{"compound": "MgPtGa2", "space_group": "Cmcm", "method": "ML-DFT (r2SCAN)", "formation energy per atom [eV/atom]": -0.6}
{"compound": "LaGa0.75Sc0.25O3/KTa0.5Nb0.5O3 interface, (001) orientation, at the in-plane lattice constant of Ba0.5Ca0.5SnO3", "method": "an ML model of a dielectric-dependent hybrid + spin-orbit coupling", "remark": "this method failed a lab check", "valence band step from KTa0.5Nb0.5O3 to LaGa0.75Sc0.25O3 [eV]": -0.1}
{"compound": "Ti3WAl", "space_group": "C2/m", "method": "ML-DFT (r2SCAN)", "bulk modulus [GPa]": 141}
{"compound": "K4Nb2S11", "space_group": "Pca2_1", "method": "ML-DFT (r2SCAN)", "directionally averaged lattice thermal conductivity κl at 300 K for a monoisotopic composition (Peierls–Boltzmann equation, r2SCAN) [W/m-K]": 0.4}